Crystal & Space group & Method & Predicted band gap [eV] \\
\hline
Hf3ScN4 (hafnium scandium nitride) & Pm-3m, #221 & ML-DFT (PBEsol) & 0.00 \\